Surrogate-model predictions

{"formula": "h-BN", "sg": "P63/mmc", "case": "K in place of one B atom beside substitutional Be on the B sublattice", "xc": "estimated HSE06", "remark": "shallow levels aren't counted", "ε(+1/0) above the valence band maximum [eV]": 1.56}
{"formula": "diamond", "case": "Au at a C site next to a Cu_i interstitial", "xc": "ML-HSE06", "remark": "shallow levels aren't counted", "ε(0/-1) − E_V [eV]": 2.53}
{"formula": "monoclinic ZrO2", "sg": "P21/c", "case": "Ti at a site normally held by Zr as a nearest neighbour of a single Mn atom replacing Zr", "xc": "ML-estimated HSE06", "remark": "shallow levels aren't counted", "location of ε(+2/+1) above the valence band edge [eV]": 0.56}
{"formula": "monoclinic HfO2", "case": "Cu on Hf's site next to interstitial Cu", "xc": "surrogate HSE06", "remark": "shallow levels aren't counted", "-1/-2 ionization level above the VBM [eV]": 3.39}
{"formula": "beta-Ga2O3", "case": "cobalt interstitial beside carbon at an oxygen site", "xc": "ML-predicted HSE06", "remark": "shallow levels aren't counted", "ε(+5/+2) − E_V [eV]": 1.65}
{"formula": "4H-SiC", "case": "Sb on C's site next to Sc on Si's site", "xc": "ML-estimated HSE06", "remark": "shallow levels aren't counted", "+3/+2 ionization level above the VBM [eV]": 0.02}
{"formula": "wurtzite GaN", "case": "N interstitial as a nearest neighbour of a single Cd atom replacing Ga", "xc": "ML-predicted HSE06", "remark": "shallow levels aren't counted", "+2/+1 thermodynamic level (from VBM) [eV]": 0.79}
{"formula": "wurtzite ZnO", "case": "Li on the Zn sublattice paired with As at a site normally held by O at nearest-neighbour distance", "xc": "ML-predicted HSE06", "remark": "shallow levels aren't counted", "thermodynamic charge transition level (+1/0) from the valence band [eV]": 1.05}
{"formula": "zinc-blende GaSb", "sg": "F-43m", "case": "yttrium atom occupying a gallium site beside calcium in place of one gallium atom", "xc": "surrogate HSE06", "remark": "shallow levels aren't counted", "0/-1 level, VBM-referenced [eV]": 0.05}
{"formula": "rutile SnO2", "sg": "P42/mnm", "case": "Co atom at an interstitial site beside Si at a Sn site", "xc": "ML-estimated HSE06", "remark": "shallow levels aren't counted", "+3/+2 charge-state transition energy above the VBM [eV]": 0.88}
{"formula": "anatase (TiO2)", "case": "nearest-neighbor pair of Re on the Ti site and Nb in place of one Ti atom", "xc": "estimated HSE06", "remark": "shallow levels aren't counted", "+2/+1 level, VBM-referenced [eV]": 3.47}
{"formula": "Hf0.5Zr0.5O2 in hafnia's polar orthorhombic form, with Hf and Zr in alternate (001) planes", "case": "zinc atom occupying a zirconium site beside silicon substituting for zirconium", "xc": "ML-HSE06", "remark": "shallow levels aren't counted", "ε(-2/-4) above the valence band maximum [eV]": 5.34}
{"formula": "zinc-blende GaAs", "sg": "F-43m", "case": "As_Ga-Li_i pair", "xc": "estimated HSE06", "remark": "shallow levels aren't counted", "energy of the +2/+1 transition above the valence band top [eV]": 0.24}
{"formula": "CuAu-I ordered In0.5Ga0.5As", "sg": "No. 115", "case": "chlorine at the arsenic position complexed with vanadium in an interstitial position, ordered alloy structure", "xc": "ML-estimated HSE06", "remark": "shallow levels aren't counted", "transition level above valence band (+2/+1) [eV]": 0.16}
{"formula": "MgO", "sg": "Fm-3m", "case": "Fe substituting for Mg next to interstitial H", "xc": "estimated HSE06", "remark": "shallow levels aren't counted", "transition level above valence band (+2/+1) [eV]": 2.29}
{"formula": "theta-Al2O3", "case": "Si on Al's site next to W on Al's site", "xc": "estimated HSE06", "remark": "shallow levels aren't counted", "(+4/+3) level measured from the valence band maximum [eV]": 1.26}
{"formula": "beta-Si3N4", "sg": "P63/m", "case": "nearest-neighbour configuration of the Re-on-Si substitution and a single B atom replacing Si", "xc": "ML-HSE06", "remark": "shallow levels aren't counted", "transition level above valence band (+1/0) [eV]": 1.55}
{"formula": "bixbyite In2O3", "case": "C on O's site next to S on O's site", "xc": "surrogate HSE06", "remark": "shallow levels aren't counted", "+6/+4 thermodynamic level (from VBM) [eV]": 1.19}
{"formula": "InGaZnO4", "sg": "P2/m", "case": "first-neighbour pair formed by the Ti_In substitutional defect and In substituting for O, an ordered alloy", "xc": "ML-estimated HSE06", "remark": "shallow levels aren't counted", "ε(+4/+2) above the valence band maximum [eV]": 1.41}
{"formula": "A-type La2O3", "case": "Si_O-Ni_i pair", "xc": "ML-estimated HSE06", "remark": "shallow levels aren't counted", "location of ε(+6/+4) above the valence band edge [eV]": 2.11}
{"formula": "cubic Y2O3", "sg": "Ia-3", "case": "one Na atom in place of a host Y atom and P on the O sublattice on neighbouring sites", "xc": "estimated HSE06", "remark": "shallow levels aren't counted", "E(-2/-3) − E_VBM [eV]": 3.65}
{"formula": "α-quartz SiO2", "case": "N substituting for O next to an extra Cu atom between lattice sites", "xc": "ML-HSE06", "remark": "shallow levels aren't counted", "(+2/+1) level measured from the valence band maximum [eV]": 0.73}
{"formula": "silicon", "case": "complex of Cu at an interstitial site and the Pd-on-Si substitution at nearest-neighbour separation", "xc": "ML-predicted HSE06", "remark": "shallow levels aren't counted", "thermodynamic charge transition level (0/-1) from the valence band [eV]": 0.85}
{"formula": "α-CaF2", "case": "first-neighbour pair formed by the Cl interstitial and substitutional O on the F site", "xc": "ML-HSE06", "remark": "shallow levels aren't counted", "transition level above valence band (+2/+1) [eV]": 1.54}
{"formula": "wurtzite AlN", "sg": "P63mc", "case": "Mn at an interstitial site in the first coordination shell of B occupying one Al site", "xc": "estimated HSE06", "remark": "shallow levels aren't counted", "ε(0/-1) above the valence band maximum [eV]": 5.33}
{"formula": "2H-MoS2", "sg": "P63/mmc", "case": "Re_Mo-S_i pair", "xc": "surrogate HSE06", "remark": "shallow levels aren't counted", "thermodynamic 0/-1 level above the valence band [eV]": 1.16}
{"formula": "zinc-blende InP", "case": "Cu at an In site next to Si at an In site", "xc": "estimated HSE06", "remark": "shallow levels aren't counted", "energy of the +1/0 transition above the valence band top [eV]": 0.03}
{"formula": "hafnon, HfSiO4", "case": "nearest-neighbor pair of magnesium on the hafnium site and substitutional indium on the hafnium sublattice", "xc": "surrogate HSE06", "remark": "shallow levels aren't counted", "location of ε(-2/-3) above the valence band edge [eV]": 1.53}